Surrogate-model predictions for real and hypothetical materials

* V$_{2}$PTe$_{2}$(01-12) surface [R-3m]: an ML model of the study of adsorption in HSE06+D4 (starting from r2SCAN's structures) E$_{ads}$(H) from HSE06+D4 -0.1 eV